Learned estimates of DFT results for possibly hypothetical materials.

ML-r²SCAN+rVV10 predicts that Pt2Si3(0001) [P6_3/mmc] on Gd3BiO3(001) [C2/m] (remark: this method failed a lab check) has a work of separation per unit area of 1.7 J/m2. ML-r²SCAN+rVV10 predicts that glassy As20Sb17Te16Se47 (remark: a learned potential made the glass) has a mass density (ρ) of 5.0 g cm⁻³. an ML model of a dielectric-dependent hybrid+SOC predicts that the junction between β-Al0.75In0.5Ga0.75O3 and β-Al1.25Ga0.75O3, strained to β-Al0.75Ga1.25O3 (010) (remark: this method failed a lab check) has a conduction band offset of the second layer with respect to the first layer of 1.5 eV. ML-r²SCAN+rVV10 predicts that HfPdSn(100) [F-43m] on BaTiO3(100) [Amm2], lattice match 2 (remark: this method failed a lab check) has a work of separation per unit area of 1.5 J/m2. ML-DFT (r2SCAN) gives melt-quenched amorphous Ta70Zr26B4 (remark: a learned potential made the glass; the modulus is about 15% above a fully relaxed glass's) an elastic modulus of 109 GPa. ML-DFT (r2SCAN) predicts that S and Al on each other's sites in Y3AlVS7 in P63 (charge: 0) has an energy cost of swapping two nearby atoms of 5.6 eV. ML-HSE06+SOC gives the junction between InAs0.875Sb0.125 and In0.4375Ga0.5625As0.25Sb0.75, strained to CdSe (001) (remark: this method failed a lab check) a conduction band offset of the second layer with respect to the first layer of 0.5 eV. ML-DFT (r2SCAN) predicts that a (010)-oriented surface of Zn3Si3Pt19Rh5 in Pmc2_1, No. 26 has a workfunction of 5.2 eV. ML-HSE06, on the structure from r²SCAN gives gadolinium zirconate pyrochlore an ε∞ (HSE06) of 4.2. ML-r²SCAN+rVV10 gives glassy La66Nb7As6S21 (remark: a learned potential made the glass) an elastic modulus of 41 GPa. ML-DFT (r2SCAN) predicts that glassy (Nb2O5)0.91(Al2O3)0.09 (remark: a learned potential made the glass) has a static dielectric constant ε0 of 21. ML-r²SCAN+rVV10 predicts that Bi(0001) on SiO2(100) (rutile structure) (remark: this method failed a lab check) has an interface separation energy of 0.2 J/m2. an ML model of a dielectric-dependent hybrid+SOC predicts that the junction between La0.5Bi0.5Al0.75Sc0.25O3 and La0.5Bi0.5LuO3, strained to BaSn0.25Ti0.75O3 (001) (remark: this method failed a lab check) has a conduction band offset of the second layer with respect to the first layer of 0.5 eV. ML-r²SCAN+rVV10 gives BeCoH6Ru2C10Cl8 in P-1, No. 2 (remark: without LO-TO splitting) a highest phonon wavenumber at q = 0 (without LO–TO splitting) of 2807 cm-1. ML-DFT (r2SCAN) gives Sr5YZrBiSe10 in P-3, No. 147 an effective mass of electrons of 1.8 m0. ML-HSE06+SOC gives the junction between Si0.1875Ge0.8125 and Zn0.5Cd0.5S, strained to GaAs (001) (remark: this method failed a lab check) a valence band offset of the first layer with respect to the second layer of 1.9 eV. ML-DFT (r2SCAN) predicts that CaSbO2 in Cmcm, No. 63 has a plasma frequency of 5.1 eV. ML-r²SCAN+rVV10 predicts that a (011)-oriented surface of GaGeO4(CO2) in Pmmn, No. 59 has a surface formation energy of 0.5 J/m2. ML-HSEsol gives Ta2Te6Mo2H6S7 in Fdd2, No. 43 a static dielectric constant of 9. ML-DFT (r2SCAN) predicts that the V(Cu)^{0} defect in Cu2RuO5 in P2/m, No. 10 (Cu-rich conditions) has an energy of formation of 2.3 eV. ML-HSE06 on a learned potential's paths gives Sr diffusion via vacancies in strontium zirconate (SrZrO3) in Pm-3m, No. 221 (ion charge: 2, path: the easiest) a barrier height for migration of 2.9 eV. ML-r²SCAN+rVV10 with HSE06 band edges gives the V(Cd) defect in CaCdTe2 in Cm, No. 8 (growth conditions most conducive to defect formation) (remark: further charges may be stable) an E_form (EF at midgap) of 1.3 eV. ML-r²SCAN+rVV10 predicts that Cu4Ga3 in I4/mmm, No. 139 has an incompressibility of 131 GPa. ML-r²SCAN with HSE06 band edges predicts that C on N's site in BaZrN2 in P4/nmm (in the growth that favours it most) (remark: further charges may be stable) has an E_form (EF at midgap) of 1.8 eV. ML-r²SCAN+rVV10 predicts that Os(0001) on N-ended Ta2N(11−21) (ε-Fe2N structure) (remark: this method failed a lab check) has an interface separation energy of 3.5 J/m2. ML-r²SCAN+rVV10 gives Ba20GaPt11 in P4/mmm, No. 123 a plasma frequency of 1.8 eV. ML-DFT (r2SCAN) gives a (20-1)-oriented surface of SnIn4Se7 in P2_1, No. 4 an ionization potential of 5.7 eV. ML-r²SCAN with HSE06's shift gives glassy (TiO2)0.51(WO3)0.49 (remark: a learned potential made the glass; this method failed a lab check) a predicted optical gap E_opt from Tauc extrapolation of 4.0 eV. ML-DFT (r2SCAN) predicts that the Mn impurity in HCP Co at T = 450 K has a grain-boundary segregation free energy ΔG_seg of -0.2 eV. ML-DFT (r2SCAN) predicts that amorphous SiO2/HfO2 with an oxide layer of 50% Zn and 50% Zr (remark: a learned potential made the glass; this method failed a lab check; the HfO2 is largely crystalline) has a threshold-voltage change (ΔVTH) of -0.17 V. ML-r²SCAN+rVV10 gives CdTe(100) [F-43m] on CaSO4(100) [Cmcm] (remark: this method failed a lab check) a work of separation per unit area of 0.3 J/m2. ML-DFT (r2SCAN) predicts that one niobium and one germanium atom with their lattice sites swapped in Nb3Ge2 in P4/mbm, No. 127 (charge: 0) has an energy cost of swapping two nearby atoms of 3.5 eV.